Estimates, from a fitted model

# ML-estimated rigidity modulus [GPa]; ML-estimated thermal conductivity κ [W/(m K)]; ML-estimated θ_D [kelvin]; ML-estimated highest phonon frequency [cm⁻¹]
Co2As3H3PbO9 | 25.5, 1.40, 312, 1600
Ga0.99Ru0.01HO2 | 76, 5.9, 613, 2200
Lu4Ge3 | 49.2, 1.62, 260, 220
Be3Bi2 (P-3m1) | 27.5, 7.1, 232, 510
CeCu2Si1.58Ge0.42 | 66, 13.1, 355, 400
Sr2BaAs2 | 18.7, 1.95, 204, 160
Ba0.92Ni4Sb9.73Sn2.27 | 41.6, 11.8, 252, 220
Zr5Ge2Hf7C10 | 144, 25.5, 522, 650
Hf2Mg6Si2Ge3 | 53, 8.6, 383, 350
Ga6O | 37.8, 3.29, 300, 460
Zn3Ga4H6Se6O30 | 30.1, 2.04, 368, 1900
KC2I9 | 4.12, 0.81, 96.1, 740
Ba0.42Ni4Sb3Sn9 | 40.7, 22.6, 259, 210
AlPb | 18.6, 24.0, 166, 230
Ir2PbO4 (P-1) | 49.8, 4.38, 260, 650
Sb2S2.8O0.2 (Pnma) | 16.5, 1.05, 215, 420
CaMn1.61Fe0.39P2 | 45.5, 3.60, 375, 370
KPdF3 | 24.7, 4.43, 307, 440
MoOs1.67Si1.33C (Cmcm) | 117, 15.5, 336, 720
Sr2HgWO6 | 42.6, 1.55, 300, 830
Al0.04Si0.96H0.019O1.984 | 46.0, 5.8, 615, 1200
AlGe3NaO8 | 37.9, 2.73, 449, 1000
Ti2AlC0.7N0.3 | 118, 29.7, 703, 660
Mg3ZrSi9B36 | 120, 14.7, 935, 1000
Mg0.6Sn0.4 | 23.8, 9.2, 288, 220
Fe3Se (I-4) | 35.7, 3.29, 276, 300
Cu3Ir3AuF21 | 12.7, 1.86, 202, 640
Rb6BeIr3F20 | 11.6, 1.29, 199, 710
YbFe2 | 42.7, 13.5, 272, 250
Ti2AlC0.53N0.47 | 122, 31.5, 734, 660
VCuAs | 58, 2.83, 330, 300
Ru6Ni16Ge7 | 69, 6.8, 329, 280